# Machine-learning estimates for known or invented materials (not first-principles results)

Formula; Symmetry; Method; Atomization energy per atom with SOC [eV atom⁻¹]
titanium platinum antimonide (Ti3Pt4Sb4); I-42m; ML-DFT-r2SCAN; 4.9